Estimated by a model fitted to DFT

ML-estimated HSE06 run on 2H-MoS2, substitutional Fe on the Mo site next to the Cu interstitial finished: binding energy (positive if they attract) (between neutral defects) = 0.09 eV
surrogate r2SCAN run on CaF2 [Fm-3m], Au migration by the interstitial mechanism, fluorite-type, charge -1 finished: migration barrier = 0.94 eV
estimated HSE06 run on α-Al2O3, Be_Al-Lu_Al complex (remark: shallow levels aren't counted) finished: transition level below conduction band (+2/+1) = 7.81 eV
surrogate HSE06 run on 4H-SiC [P63mc], O_C-Sc_C pair finished: binding energy (positive if they attract) (O_C(+1) + Sc_C(-1) → O_C–Sc_C(0)) = 1.58 eV
ML-estimated HSE06 run on zinc-blende ZnSe [F-43m], substitutional tungsten on the zinc sublattice beside a silicon atom occupying a zinc site (remark: shallow levels aren't counted) finished: transition level above valence band (+4/+3) = 0.38 eV
ML-estimated HSE06 run on α-quartz SiO2, substitutional Ga on the Si sublattice paired with P replacing an O atom finished: charge-conserving binding energy for Ga_Si(-1) + P_O(+1) → Ga_Si–P_O(0) = 2.07 eV
ML-HSE06 run on rutile GeO2, C_Ge-H_i complex (remark: shallow levels aren't counted) finished: energy of the +1/-1 transition above the valence band top = 3.57 eV
ML-HSE06 run on wurtzite GaN [P63mc], Sn_Ga-Co_i complex (remark: shallow levels aren't counted) finished: ε(+3/+2) above the valence band maximum = 0.71 eV
estimated HSE06 run on monoclinic HfO2, Mg_Hf-Si_O complex (remark: shallow levels aren't counted) finished: +2/0 ionization level above the VBM = 3.37 eV
ML-HSE06 run on InGaZnO4 [P2/m], single Sn atom replacing Zn and substitutional Na on the Zn site on neighbouring sites, an ordered alloy finished: binding energy (positive if they attract) (Na_Zn(-1) + Sn_Zn(+2) → Na_Zn–Sn_Zn(+1)) = 0.78 eV
ML-estimated HSE06 run on silicon, nearest-neighbor pair of interstitial manganese and nitrogen in place of one silicon atom (remark: shallow levels aren't counted) finished: transition level for +1/0 relative to the VBM = 0.54 eV
ML-estimated HSE06 run on cubic Y2O3 [Ia-3], O vacancy and Be at an interstitial site side by side (remark: shallow levels aren't counted) finished: ε(+2/0) above the valence band maximum = 4.59 eV
ML-estimated HSE06 run on C [Fd-3m], Cl_i interstitial beside a nitrogen atom occupying a carbon site finished: energy lowering upon pairing, N_C(+1) + Cl_i(0) → N_C–Cl_i(+1) = 2.02 eV
estimated HSE06 run on β-Ga2O3, nearest-neighbour configuration of an extra Be atom between lattice sites and the Li_i defect finished: neutral-state association energy = 0.31 eV
ML-estimated HSE06 run on rutile SnO2 [P42/mnm], complex of the Sn monovacancy and the W_Sn substitutional defect at nearest-neighbour separation finished: association energy for W_Sn(+2) + v_Sn(-3) → W_Sn–v_Sn(-1) = 3.96 eV
ML-HSE06 run on β-Si3N4, nearest-neighbor pair of a Li_i interstitial and gallium replacing a nitrogen atom finished: energy lowering upon pairing, Ga_N(-1) + Li_i(+1) → Ga_N–Li_i(0) = 1.36 eV